Estimates, from a fitted model

Columns: ML-estimated bandgap [eV]; ML-estimated volume per atom [Å³]; ML-estimated bulk modulus B [gigapascals]
SrClBr (space group Pnma): 6.7 28.5 34.9
Er0.75V0.25S2: 1.3 19.63 78
Lu0.36Tm0.64VO4: 3.6 12.94 141
Pr0.96Gd0.04ScO3: 5.7 13.04 176
Gd2C2Se2O5: 3.4 17.44 52
Cs2Sb0.78AgBi0.22Br6 (space group Fm-3m): 2.1 35.8 23.1
Dy1.7Y0.3SO2: 4.3 16.48 124
HoSc0.5Fe0.5O3: 2.4 11.86 177
EuBeGeS4: 2.4 21.5 49.0
Ba3Ta2Zn0.9Mn0.1O9: 3.8 13.74 146
Sr0.58SmCu0.42AgSe3: 1.6 24.6 53
In2Se0.56Te2.44 (space group P61): 1.1 34.7 23.6
Pr3Si2Se8Cl: 2.2 25.5 48.4
CuLaIO: 3.1 22.5 47.4
ErH3: 2.6 9.24 90
BaGa0.06In1.94P2: 0.9 26.9 47.7
Al4S3 (space group Pnnm): 1.9 19.84 53
Li2ZnSi2S6: 4.1 20.1 37.2
La5As2Se9Br0.1Cl2.9: 2.0 26.7 46.6
Bi0.46Sb1.54Se2.85S0.15 (space group Pnma): 1.0 27.1 33.1
TlO2: 1.9 13.23 146
Te0.85S0.15: 0.62 32.0 18.9
TiNiMo0.0028W0.0252O3: 2.5 10.05 190
TlS0.25Se0.75: 0.8 27.7 26.0